Q: What does ML-r2SCAN give for a neutral O-site vacancy in B3 Ga2 In3 O11 (space group Cmc2_1)?
A: The change of the net moment by a vacancy is 0.00 μB.

Task: estimate the ML-r2SCAN result for a neutral O-site vacancy in Bi1 O2 S1 Sb1 (space group Pnma).
Answer: change of the net moment by a vacancy 0.00 μB

Task: estimate the ML-r2SCAN result for a neutral O vacancy in La8YTi3Sm4O24 (space group P-1) (remark: 4f moments left out).
Answer: change of the net moment by a vacancy 0.00 μB

Q: What does ML-r²SCAN+rVV10 give for a neutral O vacancy in Ag3SbO4 (space group I-42m)?
A: The change of the net moment by a vacancy is 0.00 μB.

Q: What does ML-r²SCAN+rVV10 give for a neutral Te vacancy in HgMn3Te4 (space group P-43m)?
A: The change of the net moment by a vacancy is 0.00 μB.

Q: What does ML-r²SCAN+rVV10 give for a neutral O-site vacancy in Ag1 C2 O6 Sc1 (space group R-3)?
A: The change of the net moment by a vacancy is 0.00 μB.

Task: estimate the ML-r²SCAN+U result for a neutral O vacancy in Sr2CoTeO6 (space group P21/c).
Answer: change of the net moment by a vacancy 0.01 μB

Q: What does ML-r2SCAN give for a neutral N-site vacancy in N4 O3 Ti8 (space group C2/m)?
A: The change of the net moment by a vacancy is 0.00 μB.

Task: estimate the ML-r2SCAN result for a neutral Ba-site vacancy in Ba1 Ir1 Sb1 Sn2 (space group I4mm).
Answer: change of the net moment by a vacancy 0.00 μB

Task: estimate the ML-r2SCAN result for a neutral S vacancy in BePdS2 (space group P42/mmc).
Answer: change of the net moment by a vacancy 0.00 μB

Q: What does ML-r2SCAN give for a neutral Cu vacancy in Cu2CdSnTeS3 (space group Cm)?
A: The change of the net moment by a vacancy is 0.00 μB.

Q: What does ML-r²SCAN+rVV10 give for a neutral Te-site vacancy in Si1 Te4 Tl2 Zn1 (space group I-42m)?
A: The change of the net moment by a vacancy is 0.00 μB.

Task: estimate the ML-r2SCAN result for a neutral O-site vacancy in La6 O8 Ta1 (space group Fm-3m).
Answer: change of the net moment by a vacancy 0.00 μB

Task: estimate the ML-HSE06+D3 result for a neutral O-site vacancy in As6 Hf1 O11 (space group Pmmn).
Answer: change of the net moment by a vacancy 0.00 μB

Q: What does ML-r2SCAN give for a neutral Se-site vacancy in Ba1 Fe2 Ge1 Se6 (space group P3_2)?
A: The change of the net moment by a vacancy is 0.01 μB.

Q: What does ML-r2SCAN give for a neutral P-site vacancy in Ga2 Hf3 P1 (space group P4_132)?
A: The change of the net moment by a vacancy is 0.00 μB.